Rough figures, taken from calculations and perturbed at random

approximate hybrid DFT (HSE06) predicts that a Zn–C defect pair (ZnAl–CO) in alpha-alumina has a transition level (+1/-1) below Ec of 4.41 eV.

approximate hybrid DFT (HSE06) predicts that a F–Al defect pair (F_{i}–Al_{Ga}) in IGZO (InGaZnO4) (P2/m) (an ordered alloy) (remark: Al_Ga–F_i(+1) can rearrange into a lower defect; Al_Ga–F_i can rearrange into a lower defect; F_i(+1) can rearrange into a lower defect; F_i can rearrange into a lower defect) has a pair binding energy for Al_{Ga} (q = 0) + F_{i} (q = +1) → (Al_{Ga}–F_{i}) (q = +1) (> 0 is attractive) of 0.26 eV.

approximate hybrid DFT (HSE06) predicts that a vacancy–Zr defect pair (VO–ZrGa) in beta-gallium oxide (remark: Zr_Ga–v_O(+3) has rearranged away from the named sites) has a pair binding energy for Zr_{Ga} (q = +1) + V_{O} (q = +2) → (Zr_{Ga}–V_{O}) (q = +3) (> 0 is attractive) of -0.76 eV.

approximate hybrid DFT (HSE06) gives a Zr–Sc defect pair (ZrHf–ScHf) in hafnium oxide (HfO2) (Pca21) an acceptor level (0/-1) above Ev of 0.8 eV.

approximate hybrid DFT (HSE06) gives a Na–Ag defect pair (NaZn–AgZn) in wurtzite zinc oxide (P63mc) (remark: a level of Na_Zn may be missing) a pair binding energy for EF at midgap (> 0 is attractive) of 0.13 eV.

approximate hybrid DFT (HSE06) gives a Ge–Ca defect pair (GeZr–CaZr) in monoclinic zirconia (P21/c) (remark: the host may rearrange around Ca_Zr–Ge_Zr(0)) a transition level (0/-2) above Ev of 1.38 eV.

approximate hybrid DFT (HSE06) predicts that Ge on Si's site next to Hf on Si's site in beta-Si3N4 (P63/m) has a transition level (0/-2) above Ev of 4.7 eV.

approximate hybrid DFT (HSE06) predicts that an In–Be defect pair (InGa–BeGa) in zinc-blende gallium arsenide (F-43m) has a pair binding energy for neutral pair from neutral constituents (> 0 is attractive) of 0.04 eV.

approximate hybrid DFT (HSE06) gives a H–Si defect pair (H_{i}–Si_{C}) in 4H-silicon carbide (P63mc) a pair binding energy for EF at midgap (> 0 is attractive) of 0.68 eV.

approximate hybrid DFT (HSE06) gives a H–vacancy defect pair (H_{i}–V_{O}) in cubic scandium oxide (Ia-3) a pair binding energy for V_{O} (q = 0) + H_{i} (q = -1) → (V_{O}–H_{i}) (q = -1) (> 0 is attractive) of 0.49 eV.

approximate hybrid DFT (HSE06) gives a N–Hf defect pair (NO–HfSi) in quartz (silica) (P3221) a pair binding energy for neutral pair from neutral constituents (> 0 is attractive) of -0.6 eV.

approximate hybrid DFT (HSE06) gives Al on Zr's site next to Si on Hf's site in HfZrO4 (Pc) (an ordered alloy) an acceptor level (0/-1) above Ev of 1.45 eV.

approximate DFT (r2SCAN) predicts that V_{Ge}-mediated C_{Ge} diffusion in diamond-cubic germanium (Fd-3m) (q=-2) has an Em (3D) of 2.34 eV.

approximate DFT (r2SCAN) predicts that V_{Au}-mediated Ti_{Au} diffusion in fcc gold (Fm-3m) has an Em (3D) of 0.84 eV.

approximate hybrid DFT (HSE06) gives a P–C defect pair (PN–CN) in alpha-gallium nitride a pair binding energy for C_{N} (q = 0) + P_{N} (q = +1) → (C_{N}–P_{N}) (q = +1) (> 0 is attractive) of 0.87 eV.

approximate hybrid DFT (HSE06) gives a P–B defect pair (PSi–BGe) in zinc-blende SiGe (an ordered alloy) (remark: P_Si(+1) can rearrange into a lower defect) a pair binding energy for EF at the CBM (> 0 is attractive) of 0.22 eV.